Estimates, from a fitted model

# ML-estimated volume per atom [Å³]
Th6Ga4Pt13 19.40
H6Li6O6U 9.18
USnSe 24.7
Sr2CaUS6 25.1
Ac$_{3}$Bi$_{4}$Br$_{12}$IS$_{4}$ 31.7
As$_{2}$Br$_{8}$Na$_{6}$Np$_{2}$O$_{7}$ 22.9
AlO$_{10}$P$_{2}$RbU 15.06
NpPt$_{2}$ 18.71
Ag$_{3}$NpO$_{4}$ [Fmmm, No. 69] 14.62
Nb$_{4.2}$Pa$_{1.8}$HI$_{11}$ 32.4
Mo$_{2}$O$_{14}$Rb$_{2}$U$_{3}$ 16.99
Ir$_{2}$Na$_{2}$O$_{14}$U$_{3}$ 12.98
Mn$_{3}$O$_{6}$U 12.43
ClOU [P4/nmm, No. 129] 18.48
HgTh 27.1
ErNp$_{3}$ 23.7
LaTi0.97Pa0.03SbO6 [P312] 13.49